A fitted model's guesses for possibly hypothetical materials.

[ML-r2SCAN+rVV10 shifted to the HSE06 gap] BaGa2GeS6 in C2/c: estimated optical absorption onset relative to E_g = 0.256 eV
[ML-r2SCAN+rVV10 shifted to the HSE06 gap] orthorhombic SrCeAgSe₂S in Cmcm, No. 63: estimated optical absorption onset relative to E_g = 0.388 eV
[ML-r2SCAN shifted to the HSE06 gap] monoclinic Rb₄RaU₂Cd₂O₁₁ in P2/c, No. 13: estimated optical absorption onset relative to E_g = 0.489 eV
[ML-r2SCAN shifted to the HSE06 gap] trigonal RaVTeO₆ in P3̄1c, No. 163: estimated optical absorption onset relative to E_g = 0.087 eV
[ML-r2SCAN+rVV10 shifted to the HSE06 gap] triclinic ZnIn₂Te₃Se in P1, No. 1: estimated optical absorption onset relative to E_g = 0.096 eV
[ML-r2SCAN+rVV10 shifted to the HSE06 gap] monoclinic barium lanthanum indium selenide (BaLaInSe₄) in P2₁/m, No. 11: estimated optical absorption onset relative to E_g = 0.832 eV
[ML-r2SCAN shifted to the HSE06 gap] trigonal cesium potassium osmium oxide (Cs₃KOs₂O₈) in P3̄m1, No. 164: estimated optical absorption onset relative to E_g = 0.033 eV
[ML-r2SCAN+rVV10 shifted to the HSE06 gap] triclinic C₁₀H₁₆O₁₀Cd in P1̄, No. 2: estimated optical absorption onset relative to E_g = 0.086 eV
[ML-r2SCAN shifted to the HSE06 gap] orthorhombic Ca₂PF in Pmmn, No. 59: estimated optical absorption onset relative to E_g = 0.112 eV
[ML-r2SCAN+rVV10 shifted to the HSE06 gap] monoclinic rubidium cerium sulfide (Rb₂CeS₃) in C2/m, No. 12: estimated optical absorption onset relative to E_g = 0.112 eV
[ML-r2SCAN shifted to the HSE06 gap] orthorhombic Ge₁₉S₂₂ in Amm2, No. 38: estimated optical absorption onset relative to E_g = 0.306 eV
[ML-r2SCAN shifted to the HSE06 gap] trigonal STiTeO₆ in P3̄1c, No. 163: estimated optical absorption onset relative to E_g = 0.149 eV
[ML-r2SCAN shifted to the HSE06 gap] Ba2Sr3ZnC2O13 in Cmc21: estimated optical absorption onset relative to E_g = 0.526 eV
[ML-r2SCAN shifted to the HSE06 gap+SOC] triclinic barium strontium telluride (Ba₂SrTe₇) in P1, No. 1: estimated optical absorption onset relative to E_g = 0.287 eV
[ML-r2SCAN+rVV10 shifted to the HSE06 gap] Sr3BN2I3 in P1: estimated optical absorption onset relative to E_g = 0.330 eV
[ML-r2SCAN+rVV10 shifted to the HSE06 gap] C2H8Na2N8O8 in C2/c: estimated optical absorption onset relative to E_g = 0.046 eV
[ML-r2SCAN+U shifted to the HSE06 gap] monoclinic cobalt niobium oxide (CoNb₂O₆) in C2/m, No. 12: estimated optical absorption onset relative to E_g = 0.300 eV
[ML-r2SCAN shifted to the HSE06 gap] tetragonal BGaP₂ in I4̄2d, No. 122: estimated optical absorption onset relative to E_g = 1.223 eV
[ML-r2SCAN+rVV10 shifted to the HSE06 gap] C26H30Cl2F2N4O2Pd in P-1: estimated optical absorption onset relative to E_g = 0.127 eV
[ML-r2SCAN+rVV10 shifted to the HSE06 gap] monoclinic CoCu₃H₁₈C₂₂N₁₇ in P2₁/c, No. 14: estimated optical absorption onset relative to E_g = 0.274 eV
[ML-r2SCAN+rVV10 shifted to the HSE06 gap] monoclinic Pt₈H₁₇Cl₄N₃O₄Sn in C2/c, No. 15: estimated optical absorption onset relative to E_g = 0.229 eV
[ML-r2SCAN shifted to the HSE06 gap] orthorhombic KBa₃Si₈S₇ in Pban, No. 50: estimated optical absorption onset relative to E_g = 0.406 eV
[ML-r2SCAN+U shifted to the HSE06 gap] orthorhombic K₅CrBr₂Cl₆ in Cmmm, No. 65: estimated optical absorption onset relative to E_g = 0.175 eV
[ML-r2SCAN+rVV10 shifted to the HSE06 gap] monoclinic Sr₃O₂F₂ in C2/m, No. 12: estimated optical absorption onset relative to E_g = 0.205 eV